Machine-learning estimates, not calculations

BN, Co on interstitial sites in the +1 charge state, zinc-blende / ML-estimated HSE06 / rate-limiting migration barrier: 1.32 eV